compound; symmetry; functional; luminous transmittance of a 10 nm thick film [%]
orthorhombic Hf6Cu5Al; #71; ML-DFT (r2SCAN); 26.6
La2NbIr4As3; P-4m2; ML-DFT (r2SCAN); 23.7
tetragonal Rh2Pd2SbAs; #99; ML-DFT (r2SCAN); 23.2
tetragonal SrLa7Zn8Sn12; #129; ML-DFT (r2SCAN); 19.3